Surrogate-model predictions

| Formula | Space group | System | Method | Remark | Result |
|---|---|---|---|---|---|
| zinc-blende CdTe | - | S_Te-V_Cd pair | surrogate HSE06 | shallow levels aren't counted | thermodynamic charge transition level (0/-2) from the valence band 0.58 eV |
| wurtzite GaN | - | silicon atom occupying a gallium site paired with a V_N vacancy | ML-estimated HSE06 | - | fixed-charge binding energy for Si_Ga(+1) + v_N(0) → Si_Ga–v_N(+1) -0.27 eV |
| Si | - | defect pair of carbon in an interstitial position and vanadium in an interstitial position | ML-HSE06 | - | binding energy (positive if they attract) (C_i(0) + vanadium_i(0) → C_i–vanadium_i(0)) 2.29 eV |
| AlAs | - | diffusing La interstitials in charge state +1, zinc-blende | estimated r2SCAN | - | rate-limiting migration barrier 1.47 eV |
| diamond (C) | - | P replacing a C atom paired with interstitial Li | surrogate HSE06 | - | charge-conserving binding energy for P_C(0) + Li_i(0) → P_C–Li_i(0) 2.61 eV |
| SiC | P63mc | interstitial Cu diffusion, 4H, charge 0 | ML-r2SCAN | - | migration barrier 1.23 eV |
| Hf0.5Zr0.5O2 in hafnia's polar orthorhombic form, with Hf and Zr in alternate (001) planes | - | substitutional tantalum on the zirconium sublattice next to a V_O vacancy | surrogate HSE06 | shallow levels aren't counted | transition level below conduction band (-2/-3) 0.4 eV |
| bixbyite Y2O3 | - | nearest-neighbour pair of the In_Y substitutional defect and Ge on the Y sublattice | ML-predicted HSE06 | - | binding energy evaluated at mid-gap 0.28 eV |
| low quartz (SiO2) | - | nearest-neighbor pair of Zr at a Si site and Cu in place of one Si atom | ML-estimated HSE06 | shallow levels aren't counted | energy of the -1/-2 transition above the valence band top 3.86 eV |
| 2H-WSe2 | - | complex of an As_Se substitution and molybdenum substituting for tungsten | ML-predicted HSE06 | - | defect-pair binding energy for As_Se(0) + Mo_W(0) → As_Se–Mo_W(0) -0.02 eV |
| β-Si3N4 | - | nearest-neighbour pair of one Ta atom in place of a host Si atom and substitutional C on the N site | estimated HSE06 | shallow levels aren't counted | +1/0 thermodynamic level (from VBM) 0.81 eV |
| wurtzite AlN | - | C_Al substitutional defect next to interstitial N | ML-predicted HSE06 | shallow levels aren't counted | transition level above valence band (+1/0) 1.73 eV |